Values estimated by a neural network for materials that may not exist (not first-principles results)

- NdAcSc2O6 (space group P42/nmc, #137): ML-r²SCAN (remark: 4f levels left out) predicted bandgap energy 4.71 eV